Surrogate-model predictions

Crystal & Theory & Work of separation [J m⁻²] \\
\hline
film of AgYTe$_2$ (001) (P$\bar{4}$2$_1$m) on ZrGeO$_4$ (001) (I4$_1$/a) & ML-r²SCAN+rVV10 & 0.7 \\
film of CaAl$_4$O$_7$ (100) (C2/c) on LaP (100) (Fm$\bar{3}$m) & ML-r²SCAN+rVV10 & 0.8 \\